Learned estimates of DFT results for possibly hypothetical materials (not first-principles results):

With ML-r²SCAN, we obtain for trigonal Na₄Ti₅O₁₂ (P-3m1) an estimated band gap of 2.66 eV.